Estimated by a model fitted to DFT

ML-HSE06 run on baddeleyite-type HfO2, Cu_Hf-Ta_Hf complex (remark: shallow levels aren't counted) finished: CBM-referenced depth of ε(-1/-2) = 2.81 eV